Q: What does ML-r2SCAN+rVV10 give for C₈H₂₄YGe₄N₂S₁₀ [I4̄]?
A: The estimated hydrostatic deformation potential of the gap (dE_g/dlnV) is -0.23 eV.

Task: estimate the ML-r2SCAN meta-GGA result for Sr₃Nb₂O₈ [P4₂/mnm].
Answer: estimated hydrostatic deformation potential of the gap (dE_g/dlnV) -1.15 eV

Task: estimate the ML-r2SCAN+rVV10 result for GeS [P4/nmm].
Answer: estimated hydrostatic deformation potential of the gap (dE_g/dlnV) 5.00 eV

Task: estimate the ML-r2SCAN+rVV10 result for CaLaCuTeS₂ [Cmcm].
Answer: estimated hydrostatic deformation potential of the gap (dE_g/dlnV) -0.99 eV

Task: estimate the ML-r2SCAN meta-GGA result for Y₂Th₃Cr₃Ag₃Se₁₅ [P3].
Answer: estimated hydrostatic deformation potential of the gap (dE_g/dlnV) 0.39 eV

Q: What does ML-r2SCAN meta-GGA give for CaSn5O11 [Pnma]?
A: The estimated hydrostatic deformation potential of the gap (dE_g/dlnV) is -8.36 eV.

Q: What does ML-r2SCAN+rVV10 give for Ba2Ca3Sb4 [P21/c]?
A: The estimated hydrostatic deformation potential of the gap (dE_g/dlnV) is 1.39 eV.

Task: estimate the ML-r2SCAN+rVV10 result for Zn6Te3Se2S [C2/m].
Answer: estimated hydrostatic deformation potential of the gap (dE_g/dlnV) -2.42 eV

Task: estimate the ML-r2SCAN meta-GGA result for LaKS₃ [R3̄c].
Answer: estimated hydrostatic deformation potential of the gap (dE_g/dlnV) 0.26 eV

Q: What does ML-r2SCAN meta-GGA give for C₆H₁₁N₇O₄ [C2/c]?
A: The estimated hydrostatic deformation potential of the gap (dE_g/dlnV) is 1.18 eV.

Q: What does ML-r2SCAN meta-GGA give for LiYO2 [I-42d]?
A: The estimated hydrostatic deformation potential of the gap (dE_g/dlnV) is -3.15 eV.

Task: estimate the ML-r2SCAN+rVV10 result for Ga2SiS5 [P21/c].
Answer: estimated hydrostatic deformation potential of the gap (dE_g/dlnV) 0.87 eV

Q: What does ML-r2SCAN meta-GGA give for Ra₃WO₅Cl₂ [Cmcm]?
A: The estimated hydrostatic deformation potential of the gap (dE_g/dlnV) is 0.19 eV.

Q: What does ML-r2SCAN meta-GGA give for CaGa₂TeS₆ [C2/c]?
A: The estimated hydrostatic deformation potential of the gap (dE_g/dlnV) is -0.53 eV.

Task: estimate the ML-r2SCAN meta-GGA result for In₂Cu(SeO₄)₂(OH)₄ [P2₁/c].
Answer: estimated hydrostatic deformation potential of the gap (dE_g/dlnV) 0.16 eV

Q: What does ML-r2SCAN+U give for Y₇Ta₄TeMo₄O₂₄ [R32]?
A: The estimated hydrostatic deformation potential of the gap (dE_g/dlnV) is 0.41 eV.

Q: What does ML-r2SCAN+U give for CrSO4·3H2O [Cc]?
A: The estimated hydrostatic deformation potential of the gap (dE_g/dlnV) is 1.51 eV.

Q: What does ML-r2SCAN+U give for Cs2CV2O6Cl2 [Cmm2]?
A: The estimated hydrostatic deformation potential of the gap (dE_g/dlnV) is 0.47 eV.

Task: estimate the ML-r2SCAN meta-GGA result for Ag₃InHfO₅ [C2/m].
Answer: estimated hydrostatic deformation potential of the gap (dE_g/dlnV) -1.65 eV

Q: What does ML-r2SCAN+rVV10 give for Sn12H8N4NiO2 [P21/c]?
A: The estimated hydrostatic deformation potential of the gap (dE_g/dlnV) is 3.11 eV.

Q: What does ML-r2SCAN meta-GGA give for Ag₂Sb₂O₅ [P1̄]?
A: The estimated hydrostatic deformation potential of the gap (dE_g/dlnV) is -0.65 eV.

Q: What does ML-r2SCAN+U give for MnHf₃O₉ [C2/c]?
A: The estimated hydrostatic deformation potential of the gap (dE_g/dlnV) is -1.14 eV.

Q: What does ML-r2SCAN meta-GGA give for CsBi(SO₄)F₂ [P1̄]?
A: The estimated hydrostatic deformation potential of the gap (dE_g/dlnV) is -0.60 eV.

Q: What does ML-r2SCAN meta-GGA give for KCuGaF₆ [C2/c]?
A: The estimated hydrostatic deformation potential of the gap (dE_g/dlnV) is 0.66 eV.